Ba₂SiO₄ [Pnma], zinc-on-silicon substitution by ML-DFT-HSE06 (remark: further charges may be stable) → ε(1-/0) − Ev 1.41 eV